Just to confirm, the room-temperature ML-estimated coefficient of thermal expansion of Ce₀.₄₁Nd₀.₅₉ is 11.3 10⁻⁶/K.
One useful number: Ba8Cu17.25GaGe27.75 has an ML-estimated linear thermal expansion coefficient of 20.0 10⁻⁶/K.